| compound | space group | theory | formation energy [eV/atom] |
|---|---|---|---|
| InBiS4 | C2/m | ML-r²SCAN+rVV10 | -0.33 |
| Ba11P10 | I4/mmm | ML-r²SCAN+rVV10 | -1.23 |
| V6InSi | Pm-3 | ML-r²SCAN | -0.19 |
| Tl3Hg3Ru3Se2Cl20 | P212121 | ML-r²SCAN+rVV10 | -0.85 |
| GeSbSe | P2 | ML-GGA-PBEsol | -0.10 |
| SrCa3SnGe | R-3m | ML-HSE | -0.67 |
| PtSiO4 | P-3 | ML-r²SCANh | -1.72 |
| Zr6Be15Si10 | P2/m | ML-r²SCAN | -0.42 |